These calculated values have been blurred a little, so none is exact

approximate HSE06 run on 4H-SiC, complex of Be in place of one Si atom and S in place of one C atom finished: binding energy of the +1 complex = 1.68 eV